Surrogate-model predictions

The interstitial Mo atom [+3] in Sc2O3 (bixbyite) was studied in estimated HSE06, where its migration barrier equals 2.33 eV.

Within ML-estimated r2SCAN, W migration by the vacancy mechanism in ZnSe (space group F-43m) (zinc-blende, on Zn's site, paired with a vacancy of Zn, charge +2) is found to have a migration barrier of 1.98 eV.